{"formula": "Ga7AuSi8", "sg": "P-1", "case": "(-111) surface", "xc": "ML-DFT-r2SCAN", "r2SCAN-calculated hydrogen adsorption energy ΔE_H [eV]": -0.50}
{"formula": "La3Pd4In2", "sg": "No. 12", "case": "(11-1) slab", "xc": "an ML model of the study of adsorption in HSE06+D4 (starting from r2SCAN's structures)", "ΔE_ads of H (HSE06-D4) [eV]": -0.67}